Estimates, from a fitted model

# ML-estimated transverse sound velocity [km/s]; ML-estimated Debye temperature Θ_D [K]; ML-estimated bulk modulus K [GPa]; ML-estimated melting point [kelvin]
BaAgSeO is 2.0 210 51 1316
Sr₄Ge₁₂H₂O₂₉ is 3.0 420 100 1421
Ca₂ZnPSb is 2.8 310 50 1406
Tb₂S₂O₇ is 2.7 380 90 1407
Zn₃Sn₃As₂P₄ is 2.8 330 68 1113
YGeO is 3.0 360 100 1808
CaMg₂P₂ is 4.3 470 58 1801
Cs₅SnAs₃ is 1.2 110 15 869
In₁.₉Sb₀.₁Se₃ is 1.6 180 32 1118
AlSiNiPO₇ is 4.1 640 110 1625
CCr₂Mn is 4.2 600 200 1714
Ag₃GaSe₄ is 1.4 160 47 950
Nb₂AlN is 4.1 510 200 2195
AgK₃Se₂ is 1.6 160 19 992
Ni2C is 3.0 450 220 1393
CsNd₂S is 1.6 140 21 1323